Estimates for ideal, clean interfaces

crystal	functional	separation work [J m-2]
film of orthorhombic dimolybdenum carbide (010) on hexagonal Ta4AlC3 (0001)	ML-predicted r2SCAN+rVV10	5
film of tetragonal BaNb4O6 (100) on orthorhombic vanadium monoboride (010)	ML-predicted r2SCAN+rVV10	6.2